Surrogate-model predictions

ML-HSE06 run on diamond cubic Si, Cl_i-Li_i pair (remark: shallow levels aren't counted) finished: +1/0 ionization level above the VBM = 0.82 eV
surrogate HSE06 run on bixbyite In2O3, Sb on In's site next to interstitial N (remark: shallow levels aren't counted) finished: transition level for +3/+2 relative to the VBM = 1.18 eV
estimated HSE06 run on crystalline InGaZnO4, with Ga and Zn ordered in rows, Sr at a site normally held by Ga in the first coordination shell of a single Sb atom replacing Ga (remark: shallow levels aren't counted) finished: +2/+1 thermodynamic level (from VBM) = 0.16 eV
ML-HSE06 run on HfZrO4 (Pc), La on the Hf sublattice in the first coordination shell of substitutional Na on the Hf site, an ordered alloy (remark: shallow levels aren't counted) finished: ε(+2/+1) above the valence band maximum = 0.5 eV
ML-estimated HSE06 run on 4H-SiC, complex of a Pt_C substitution and the C vacancy (remark: shallow levels aren't counted) finished: transition level for +1/0 relative to the VBM = 1.48 eV
surrogate HSE06 run on wurtzite GaN (P63mc), C interstitial and one Ta atom in place of a host Ga atom side by side (remark: shallow levels aren't counted) finished: +2/+1 charge-state transition energy above the VBM = 1.74 eV
ML-HSE06 run on hafnon, HfSiO4, K on Si's site next to Lu on Si's site (remark: shallow levels aren't counted) finished: transition level for +1/0 relative to the VBM = 1.07 eV
ML-predicted HSE06 run on cubic Y2O3 (Ia-3), nearest-neighbour configuration of C on the Y sublattice and a single Y vacancy (remark: shallow levels aren't counted) finished: thermodynamic charge transition level (+1/-2) from the valence band = 1.76 eV
ML-estimated HSE06 run on α-quartz SiO2, single Se atom replacing O with one Mg atom in place of a host Si atom as its nearest neighbour (remark: shallow levels aren't counted) finished: transition level above valence band (+2/+1) = 1.87 eV
ML-predicted HSE06 run on wurtzite AlN (P63mc), manganese atom occupying an aluminum site next to a nitrogen atom at an interstitial site (remark: shallow levels aren't counted) finished: ε(-1/-2) − E_V = 3.85 eV
ML-estimated HSE06 run on diamond, Cl_C-C_i pair (remark: shallow levels aren't counted) finished: location of ε(+1/0) above the valence band edge = 3.32 eV
surrogate HSE06 run on α-Al2O3 (R-3c), C on Al's site next to Na on Al's site (remark: shallow levels aren't counted) finished: thermodynamic +3/+2 level above the valence band = 0.16 eV
estimated HSE06 run on zinc-blende InP, single Nb atom replacing In and the Ba_In substitutional defect on neighbouring sites (remark: shallow levels aren't counted) finished: +1/0 thermodynamic level (from VBM) = 1.08 eV
surrogate HSE06 run on anatase TiO2, nearest-neighbor pair of Si at a Ti site and As on the Ti site (remark: shallow levels aren't counted) finished: thermodynamic charge transition level (+2/+1) from the valence band = 0.61 eV
ML-predicted HSE06 run on quartz-type GeO2, Cu atom at an interstitial site beside a missing Ge atom (remark: shallow levels aren't counted) finished: 0/-1 ionization level above the VBM = 2.89 eV
ML-estimated HSE06 run on rhombohedral LaAlO3, N_O-Sb_La pair (remark: shallow levels aren't counted) finished: +2/+1 level, VBM-referenced = 1.32 eV
surrogate HSE06 run on ZB GaAs, Ti on Ga's site next to Y on Ga's site (remark: shallow levels aren't counted) finished: transition level for +1/0 relative to the VBM = 0.72 eV
ML-estimated HSE06 run on cubic BAs (F-43m), Al_B-N_i pair (remark: shallow levels aren't counted) finished: ε(+1/0) − E_V = 0.33 eV
ML-HSE06 run on hexagonal La2O3 (P-3m1), single Zr atom replacing La as a nearest neighbour of Ti on the La sublattice (remark: shallow levels aren't counted) finished: -1/-2 ionization level above the VBM = 4.82 eV
ML-HSE06 run on MgO (Fm-3m), S on O's site next to Zn on Mg's site (remark: shallow levels aren't counted) finished: +2/+1 level relative to the VBM = 0.32 eV
surrogate HSE06 run on monoclinic HfO2, B on Hf's site next to interstitial Cu (remark: shallow levels aren't counted) finished: ε(-1/-2) − E_V = 4.8 eV
ML-estimated HSE06 run on rutile SnO2, nearest-neighbour pair of Zn occupying one Sn site and the Sc_Sn substitutional defect (remark: shallow levels aren't counted) finished: (0/-1) level measured from the valence band maximum = 1.14 eV
surrogate HSE06 run on BN (F-43m), nearest-neighbor pair of In replacing a B atom and Be substituting for B (remark: shallow levels aren't counted) finished: transition level above valence band (+1/0) = 0.1 eV
ML-predicted HSE06 run on wurtzite ZnO, interstitial Zn atom immediately neighbouring I substituting for O (remark: shallow levels aren't counted) finished: transition level above valence band (+3/+2) = 2.35 eV
ML-estimated HSE06 run on zinc-blende GaSb, substitutional Ge on the Ga sublattice next to a N atom occupying a Sb site (remark: shallow levels aren't counted) finished: E(+1/0) − E_VBM = 0.51 eV
ML-estimated HSE06 run on monoclinic ZrO2, nearest-neighbor pair of a Be interstitial and substitutional Hf on the Zr sublattice (remark: shallow levels aren't counted) finished: ε(0/-2) above the valence band maximum = 5.09 eV
surrogate HSE06 run on tetragonal SrTiO3, W atom occupying a Ti site paired with a Li atom at an interstitial site (remark: shallow levels aren't counted) finished: ε(+3/+2) referenced to the valence band edge = 3.01 eV